orthorhombic Sr₃GeS₄ (Pmm2, orthorhombic)
functional: ML-r2SCAN+rVV10
electron DOS mass m_de: 1.05 m₀

YRuO4 (P21/c)
functional: ML-r²SCAN
electron DOS mass m_de: 2.48 m₀

Ca2Sr3Sb4 (P21/c)
functional: ML-r2SCAN+rVV10
electron DOS mass m_de: 2.48 m₀

monoclinic rubidium yttrium indium sulfide Rb₂YInS₄ (P2/m, monoclinic)
functional: ML-r2SCAN+rVV10
electron DOS mass m_de: 0.46 m₀